To the reader: each result here is what a machine-learned model estimates the named functional would give, not a calculation or measurement. Some random noise has been added.

For the segregation energy (energy change on moving the dopant from inside the semiconductor to its most stable interface site) for Hf5Si3 on Ge(001) with the Zr interstitial at the interface (remark: an idealized interface), the ML-estimated r2SCAN value is -2.3 eV.
Method: ML-estimated r2SCAN+rVV10; property: film-substrate work of separation (including relaxation, with the impurity remaining on the surface where it is more stable); structure: the W(110)/quartz-type SiO2(0001) interface with Cr at 1/4 monolayer coverage (remark: this method failed a lab check: a work of adhesion's change between two substrates); value: 0.70 J/m2.
The entry for the Ag(001)/ζ-Fe2N-type W2C(111) junction incorporating C at an areal density of 14.3 nm^-2 (remark: this method has passed no lab check, and failed one on pairs that react) records the ML-estimated r2SCAN+rVV10 relaxed adhesion energy (work per area to split the interface, minimized over which surface keeps the impurity) as about 1.6 J/m².
Entry for a layer of Au(001) on a substrate of rhenium diboride-type ReB2(10-10) with 1/2 ML of H sandwiched between them (remark: not checked against measurements): ML-estimated r2SCAN impurity-modified work of separation = 1.7 J/m2.
